Estimates for ideal, clean interfaces

| Compound | Functional | Remark | Work of separation [J/m²] |
|---|---|---|---|
| film of orthorhombic ThS2(100) on tetragonal SrS2(112) | ML-estimated r2SCAN+rVV10 | - | 0.5 |
| Pm-3m YZn(111) on Pnma Cr3C(010) | ML-estimated r2SCAN+rVV10 | - | 3.9 |
| film of rhombohedral KLuS2(10-14) on tetragonal AgYTe2(100) | ML-estimated r2SCAN+rVV10 | - | 0.3 |
| film of hexagonal Er(10-10) on tetragonal Mo5Si3(101) | ML-estimated r2SCAN+rVV10 | - | 3.5 |
| film of cubic ZrMo2(110) on cubic NaCl(110) | ML-estimated r2SCAN+rVV10 | this method failed a lab check: work of separation | 0.9 |
| film of cubic TiPtSn(110) on cubic C(110) | ML-estimated r2SCAN+rVV10 | - | 3.8 |
| film of orthorhombic BaI2(100) on rhombohedral NaNO3(10-11) | ML-estimated r2SCAN+rVV10 | - | 0.4 |
| film of cubic DyH2(110) on cubic HfW2(111) | ML-estimated r2SCAN+rVV10 | - | 2.9 |
| film of tetragonal ZrH2(112) on orthorhombic TiSi(210) | ML-estimated r2SCAN+rVV10 | - | 2.4 |
| film of rhombohedral Ga2O3(01-12) on rhombohedral RhF3(01-12) | ML-estimated r2SCAN+rVV10 | - | 1.7 |
| film of orthorhombic DyCl3(010) on tetragonal KN3(112) | ML-estimated r2SCAN+rVV10 | - | 0.3 |
| film of cubic Co2MnAl(111) on tetragonal ScVO4(101) | ML-estimated r2SCAN+rVV10 | this method failed a lab check: work of separation | 1.9 |
| film of tetragonal Hf5Te4(100) on cubic CuCl(110) | ML-estimated r2SCAN+rVV10 | this method failed a lab check: work of separation | 1.1 |
| film of cubic PtAl(111) on cubic Al(110) | ML-estimated r2SCAN+rVV10 | - | 3.4 |
| film of orthorhombic TaNi3(001) on cubic Co(111) | ML-estimated r2SCAN+rVV10 | - | 4.6 |
| Pm-3m NbO(100) on Fm-3m CaSe(100) | ML-estimated r2SCAN+rVV10 | this method failed a lab check: work of separation | 1.4 |
| film of orthorhombic TiB(001) on cubic PbS(110) | ML-estimated r2SCAN+rVV10 | this method failed a lab check: work of separation | 2.4 |
| Cmcm YGe3(010) on Cm InGa3N4(010) [wurtzite (11-20)] | ML-estimated r2SCAN+rVV10 | this method failed a lab check: work of separation | 2.7 |
| film of hexagonal V2AlC(0001) on trigonal Ti6O(0001) | ML-estimated r2SCAN+rVV10 | - | 5.2 |
| film of tetragonal ZrAl3(001) on cubic ErSb(100) | ML-estimated r2SCAN+rVV10 | - | 1.5 |
| I4/mcm TiSb2(110) on P4/nmm LaCuOSe(101) | ML-estimated r2SCAN+rVV10 | this method failed a lab check: work of separation | 1.4 |
| film of cubic Nb3Pt(110) on hexagonal AlB2(10-11) | ML-estimated r2SCAN+rVV10 | - | 4.3 |
| Fm-3m Pt(111) on I4/mcm Mo2B(101) | ML-estimated r2SCAN+rVV10 | - | 5.1 |
| film of trigonal GaAsO4(0001) on trigonal SrMg2Bi2(0001) | ML-estimated r2SCAN+rVV10 | - | 2.3 |